Estimates, from a fitted model

# ML-estimated melting point [K]; ML-estimated Debye temperature [K]; ML-estimated tensile modulus [GPa]
Ge3Bi | 621 201 68
Cr1 Na2 O3 | 1254 433 81
Br1 Cl1 | 219 128 11.9
Mn1 O26 Pd3 S6 | 736 329 54
Be1 Bi2 Fe1 S5 | 1179 238 59
NbAg2 | 1426 284 150
Ge1 O8 Sc4 | 2215 630 218
Cd3 Dy1 | 1174 213 75
As3 Mg1 | 1032 271 69
Br6 K3 Pr1 | 914 145 18.0
Nb1 Ni2 | 1704 402 216
K2W2S7 | 875 170 22.5
KCaF3 (potassium calcium fluoride) (Pm-3m, No. 221) | 1412 419 70
Cs8 Ga3 I21 Pb2 | 732 101 14.8
Ce1 Li2 | 668 193 18.4
InAsO4 (indium arsenate) | 1523 395 116